Estimated by a model fitted to DFT

crystal & theory & remark & result \\
\hline
hexagonal Cr$_2$AlC(10$\bar{1}$0) on orthorhombic ZnSb(010) & ML-r2SCAN+rVV10 & this method failed a lab check: work of separation & separation work 1.15 J/m^2 \\
Ta-terminated TaN(10$\bar{1}$2) (tungsten carbide structure) with a Pt(001) overlayer & ML-r2SCAN+rVV10 & this method has passed no lab check, and failed one on pairs that react & ideal work of separation (W$_{sep}$) 5.9 J/m^2 \\
cubic K(110) on tetragonal Si$_3$Ge(112) [diamond structure (110)] & ML-r2SCAN+rVV10 & this method failed a lab check: work of separation & separation work 1.16 J/m^2 \\
Cmcm CrB(111) on I4/mcm Fe2B(101) & ML-r2SCAN+rVV10 & - & separation work 5.99 J/m^2 \\
orthorhombic NbB(001) on tetragonal BAsO$_4$(100) & ML-r2SCAN+rVV10 & this method failed a lab check: work of separation & separation work 2.55 J/m^2 \\
P42/mnm Ti2N(210) on I-42d CuGaTe2(103) & ML-r2SCAN+rVV10 & this method failed a lab check: work of separation & separation work 2.42 J/m^2 \\
I4/mmm Pa(110) on R-3m Ba3V2O8(0001) & ML-r2SCAN+rVV10 & this method failed a lab check: work of separation & separation work 1.65 J/m^2 \\
cubic RbCaF$_3$(100) on tetragonal MgF$_2$(101) & ML-r2SCAN+rVV10 & - & separation work 0.99 J/m^2 \\
P6/mmm YGa2(11-20) on P-43m Cu3VS4(110) & ML-r2SCAN+rVV10 & this method failed a lab check: work of separation & separation work 1.69 J/m^2 \\
rhombohedral CdCl$_2$(0001) on orthorhombic Ca$_2$GeO$_4$(100) & ML-r2SCAN+rVV10 & - & separation work 0.28 J/m^2 \\
tetragonal V$_3$S(110) on cubic TiC(100) & ML-r2SCAN+rVV10 & - & separation work 4.04 J/m^2 \\
Pnma LaInO3(001) on Fd-3m ZnGa2O4(110) & ML-r2SCAN+rVV10 & - & separation work 2.43 J/m^2 \\